Values estimated by a neural network for real and hypothetical materials (not first-principles results):

Crystal  Space group  Functional  Drude plasma frequency [eV]
Ac3Bi3Se4S4  Cmmm  ML-r2SCAN+rVV10  3.4